Estimates, from a fitted model

ML-estimated highest optical mode frequency [THz]:
SbTeBr is 5.66
CaAs₂ is 7.43
GdV₂O₉Br (No. 57) is 29.1
SrCS₃ is 34.6
Ir(WO₄)₂ (No. 198) is 30.7
Sr₇H₁₂Cl₂ is 35.5
VH₂N is 57.8
Cu₄ScAu is 9.22
ZnSr₂Cu₂O₅ is 18.3
KAlBr4 is 11.6
EuAl₃B₄O₁₂ is 39.7
MgNa2MoO5 is 27.1
SrGaCo₂P₃O₁₂ is 35.4
K₂Ba₂PbWO₈ is 22.5
FeMnS₃ (No. 148) is 12.0
BiI0.9Br0.1 is 4.01
SnH₆P₂O₁₀ is 91.4
SrSc₂NiO₅ is 23.7
TiGeTe₄ is 8.48
Sr₃Er₆Ga₆Te₂O₂₅ is 23.9
NiPSe₀.₂₄O₂.₇₆ is 32.9
Ag₀.₁₈SSe₂ is 11.6
CsGe₃NbO₉ is 29.7
CsTiCl₅ is 12.6
Hg₀.₂Cd₀.₈C₂N₂ is 65.8
CoMoO₇V is 29.8
MgN2O10 is 50.3
YGa₃(LuSe₃)₄ is 7.84
Co₂FeF₆ is 15.9
KSi₇ is 15.0
CrMoAs is 9.57
CrY₀.₀₄Gd₀.₉₆O₃ is 21.1